{"compound": "amorphous Sc38Se24Y21Al17 oxide", "method": "ML-DFT-r2SCAN", "remark": "a learned potential made the glass", "formation energy per atom (ΔEf) [eV per atom]": -3.03}
{"compound": "Ag2CrV3O8", "space_group": "R-3", "method": "ML-r²SCAN+U", "remark": "without LO-TO splitting", "highest Γ-point phonon frequency [cm⁻¹]": 683}
{"compound": "InP/In0.0625Al0.9375As0.9375Sb0.0625 interface, coherently strained to (001)-oriented GaAs", "method": "ML-HSE06 with spin–orbit coupling", "remark": "this method failed a lab check", "CBM of the second layer relative to the first layer [eV]": 0.31}
{"compound": "film of PbSb on a-Al2O3", "method": "ML-DFT-r2SCAN", "remark": "a learned potential made the glass; this method failed a lab check", "EWF [eV]": 4.24}
{"compound": "Fm-3m TiN(100) on Imm2 SrSi6N8(110), fit 2", "method": "ML-r²SCAN+rVV10", "remark": "this method failed a lab check", "W_sep [J m-2]": 1.70}
{"compound": "K2BeO2 (potassium beryllium oxide)", "space_group": "P21/c", "system": "I_O, at the defect's most favorable μ limit", "method": "ML-r²SCAN with HSE06 band edges", "remark": "further charges may be stable", "formation energy ΔEf with the Fermi level at the center of the bandgap [eV]": 2.26}
{"compound": "InSb3O6", "space_group": "Cm", "method": "ML-DFT-r2SCAN", "electronic dielectric permittivity εel (r2SCAN meta-GGA)": 4.85}
{"compound": "ZnPb(AlS3)2", "space_group": "P3m1", "system": "at 300 K", "method": "ML-DFT-r2SCAN", "isotopically pure κph [W/mK]": 4.3}
{"compound": "La5Ni2", "space_group": "C2/c", "method": "ML-DFT-r2SCAN", "ΔEf [eV per atom]": -0.17}
{"compound": "Ta2LaSrO3N3", "space_group": "Pc", "method": "ML-r²SCAN+rVV10", "hole effective mass [mₑ]": 1.30}
{"compound": "SrBi2Ta2O9 (strontium bismuth tantalum oxide)", "space_group": "Cmc21", "system": "Si_Bi", "method": "an ML model of the study of a defect (r²SCAN, against HSE06's band edges)", "remark": "further charges may be stable", "E_f(defect) at EF = (EV + EC)/2 for the most favorable chemical potentials [eV]": 1.64}
{"compound": "a-B0.8Ta0.2O1.7/4H-SiC interface", "method": "ML-r²SCAN with hybrid band edges", "remark": "a learned potential made the glass; this method failed a lab check", "conduction-edge offset (barrier for electrons) [eV]": 1.57}